Rough figures, taken from calculations and perturbed at random.

[approximate r²SCAN] The binding energy (positive means attraction) for (C_As-Vac_As)[2+] formed from C_As[−] + Vac_As[3+] for C on As's site next to a vacancy of As in zinc-blende AlAs (F-43m) is 1.16 eV.
If approximate HSE is used for zinc at the gallium position paired with a gallium vacancy defect in gallium monoarsenide (remark: Zn_Ga–v_Ga can rearrange into a lower defect; v_Ga can rearrange into a lower defect), the resulting binding energy (positive means attraction) for (Zn_Ga-Vac_Ga)[3−] formed from Zn_Ga[−] + Vac_Ga[2−] is -0.29 eV.
Approximate HSE predicts the binding energy (positive means attraction) for E_F at the CBM for interstitial C next to interstitial N in diamond cubic Si (Fd-3m) to be 3.11 eV.
Approximate r²SCAN | an arsenic antisite on the gallium site paired with a gallium vacancy defect in gallium monoarsenide (remark: As_Ga–v_Ga can rearrange into a lower defect; v_Ga can rearrange into a lower defect) | binding energy (positive means attraction) for (As_Ga-Vac_Ga)[−] formed from As_Ga[+] + Vac_Ga[2−] | about 1.8 eV
Within approximate r²SCAN, the binding energy (positive means attraction) for (S_N-Zr_Al)[−] formed from S_N[0] + Zr_Al[−] for sulfur at the nitrogen position paired with zirconium at the aluminum position in aluminium nitride comes to 0.6 eV.
For C on Al's site next to Ga on Al's site in α-Al2O3 (R-3c) (remark: C_Al–Ga_Al(-4) has rearranged away from the named sites; the host may rearrange around C_Al–Ga_Al(-4); C_Al–Ga_Al(-4) may not be converged; the host may rearrange around C_Al(-3)), we find the approximate HSE binding energy (positive means attraction) for (C_Al-Ga_Al)[4−] formed from C_Al[3−] + Ga_Al[−] to be about 2.70 eV.
In the approximate HSE description of a silicon antisite on the nitrogen site paired with a nitrogen vacancy defect in β-trisilicon tetranitride, the binding energy (positive means attraction) for (Si_N-Vac_N)[+] formed from Si_N[+] + Vac_N[0] is 1.2 eV.
At the approximate HSE level, the binding energy (positive means attraction) for (H_i-H_i)[0] formed from H_i[−] + H_i[+] for interstitial H next to interstitial H in zinc-blende ZnSe (F-43m) is 2.9 eV.
The short answer is that the approximate HSE binding energy (positive means attraction) for (B_Si-Be_Si)[−] formed from B_Si[−] + Be_Si[0] for B on Si's site next to Be on Si's site in 4H-SiC (P63mc) is about 1.23 eV.
Based on approximate PBE0, the binding energy (positive means attraction) for (Sn_Ga-H_i)[2+] formed from Sn_Ga[+] + H_i[+] for tin at the gallium position paired with hydrogen in an interstitial position in indium gallium zinc oxide (P2/m, long-range-ordered alloy) is estimated at -0.3 eV.
Approximate HSE predicts the binding energy (positive means attraction) for (O_C-P_Si)[3+] formed from O_C[2+] + P_Si[+] for oxygen at the carbon position paired with phosphorus at the silicon position in 3C-carborundum (F-43m) to be -2.14 eV.
For arsenic at the tellurium position paired with indium at the cadmium position in cadmium(II) telluride (remark: the host may rearrange around As_Te(+1)), the binding energy (positive means attraction) for E_F at the VBM expected from approximate HSE is 0.1 eV.
Evaluating the binding energy (positive means attraction) for (Sn_C-Sn_C)[2+] formed from Sn_C[0] + Sn_C[0] + 2 h⁺ for a substitutional tin dopant paired with a substitutional tin dopant in cubic diamond (carbon) (remark: Sn_C–Sn_C(+2) may not be converged) with approximate HSE gives -1.2 eV.
